Estimates, from a fitted model

Columns: ML-estimated energy of formation [eV/atom]; ML-estimated highest zone-center phonon frequency [cm⁻¹]; ML-estimated Debye temperature [K]; ML-estimated modulus of compression [GPa]
Fm-3m Co0.89Fe0.11 is -0.03 282 443 176
Ti₃O₇ is -3.18 840 734 200
Gd4Fe6O15 is -2.61 707 494 160
TlAgS2 is -0.19 314 169 45.5
Li₁₂Hf₂ZrO₁₂ is -2.76 748 597 93
Ho₂O₁₈Sb₂SrTb₆ is -3.37 738 445 162
ScClO is -3.34 604 358 42.5
RhC₂ is 0.32 1125 535 238
DyBiMo₂O₉ is -2.27 914 309 77
CaHF is -2.46 884 524 62
CsDyO₂ is -2.98 470 299 86
Li₂AlH₅ is -0.25 1745 655 28.1
Cd₃SnC is 0.34 389 211 63
NaCS2 is -0.49 1231 244 19.1
Mg₃FeF₈ is -3.51 553 582 103
YbOs₂ is -0.23 250 228 215
Ba2Ce2ZnCdS8 is -1.93 384 256 51
Ca₃ScMn₂ClO₈ is -2.87 772 464 107
Ga₂Mn₃Si₃O₁₂ is -2.65 1000 633 172
K₉Ca₃Sb₅ is -0.70 180 192 18.0
LuRh₃ (Pm3̄m, No. 221) is -0.56 229 312 183
tricalcium diarsenide is -1.28 243 296 44.5
Cl₂O₅ (P2₁/c, No. 14) is -0.03 1180 210 11.2
Dy5Se24 is -0.89 253 177 30.9
ZrC₀.₈₅₂₆Si₀.₀₁₇₄ is -1.04 636 659 203
Nd₂Sn₂S₇ is -1.40 346 293 73
Rb₃Tl₂Cl₉ is -1.51 300 133 13.6
MnSn₄ is -0.06 177 227 58
K₄CdBr₆ is -1.80 178 151 14.6
InIr is -0.20 167 228 182
MgSn₂ is -0.14 170 203 42.1
Rb₅Mn₂BrF₁₆ is -2.52 619 194 17.9